# Learned estimates of DFT results

With ML-r²SCAN, we obtain for Zr3TiZn4 [P4/mmm] an energy of formation of -0.3 eV/atom.
Calculations on Pd₂Y₅S₂ [Cmce] with ML-r²SCAN+rVV10 yield an energy of formation of -1.4 eV/atom.
Calculations on V3Te2Cl6 [Fm-3m] with ML-r²SCAN+rVV10 yield an energy of formation of -1.3 eV/atom.
Calculations on Sc₅SiS₅ [C2/m] with ML-r²SCAN yield an energy of formation of -1.9 eV/atom.
Calculations on C₁₂Li₉BrO₃ [P1̄] with ML-r²SCAN+rVV10 yield an energy of formation of -0.8 eV/atom.
Calculations on Mg2ZnO3 [C2/c] with ML-r²SCAN+rVV10 yield an energy of formation of -2.5 eV/atom.
With ML-r²SCAN, we obtain for InKO₂ [R3̄m] an energy of formation of -1.8 eV/atom.
With ML-r²SCAN+U+rVV10, we obtain for CuH₁₀As₄O₁₆ [P1̄] an energy of formation of -1.2 eV/atom.
With ML-r²SCAN, we obtain for SrGaSc₄O [Cmcm] an energy of formation of -1.0 eV/atom.
Calculations on Fe₅Ge₃Al [I4/mcm] with ML-r²SCAN yield an energy of formation of 0.0 eV/atom.
With ML-r²SCAN, we obtain for Cu₃PdY₂ [Pmm2] an energy of formation of -0.4 eV/atom.
With ML-r²SCANh, we obtain for SnSrRb₂Te₄ [P2₁2₁2₁] an energy of formation of -1.2 eV/atom.